# ML estimates for known or invented materials

With ML-r2SCAN+rVV10, we obtain for a neutral Se vacancy defect (v_{Se}) in ordered Mg0.5Zn0.5Se (space group R3m) (selenium-rich environment) a change of net moment of 0.00 μB.

Calculations on a neutral Sc vacancy defect (v_{Sc}) in Au2Ga3Sc3Zr (space group P-62m) (scandium-rich environment) with ML-r2SCAN meta-GGA yield a change of net moment of 0.01 μB.